Learned estimates of DFT results for materials that may not exist.

AgSb6Zn5 (P-3m1) / ML-r2SCAN, quasi-harmonic to first order / direction-averaged linear expansion coefficient α_L(300 K) computed with the r2SCAN functional: 15.9 10⁻⁶/K
Sc3Ru2 (P4/mmm) / ML-DFT-r2SCAN / average linear thermal expansion coefficient at room temperature: 8.8 10⁻⁶/K
Mg2Ga2Ni3Rh2O11 (P-1) / ML-r2SCAN+U / average linear thermal expansion coefficient at room temperature: 6.8 10⁻⁶/K
YbP5 (P-3) / ML-r2SCAN, quasi-harmonic to first order / direction-averaged linear expansion coefficient α_L(300 K) computed with the r2SCAN functional: 10.3 10⁻⁶/K
BaRhSn (P-62m) / ML-r2SCAN, quasi-harmonic to first order / direction-averaged linear expansion coefficient α_L(300 K) computed with the r2SCAN functional: 16.7 10⁻⁶/K
Cd2MgSe3 (Imm2) / ML-r2SCAN+rVV10 / average linear thermal expansion coefficient at room temperature: 4.1 10⁻⁶/K
InSnSe (C2221) / ML-DFT-r2SCAN / average linear thermal expansion coefficient at room temperature: 12.3 10⁻⁶/K
Cd4Co7Cu6Pd5 (R-3m) / ML-r2SCAN, quasi-harmonic to first order / direction-averaged linear expansion coefficient α_L(300 K) computed with the r2SCAN functional: 15.0 10⁻⁶/K